ML estimates for known or invented materials (not calculations)

When a (001) slab of monoclinic ZnGeAs2 (space group No. 4) is calculated with ML-r2SCAN, the E_vac − E_VBM is 5.10 eV. We ran ML-r2SCAN on a (001) slab of tetragonal SrPbF4 (space group No. 123) and found that its E_vac − E_VBM is 6.51 eV.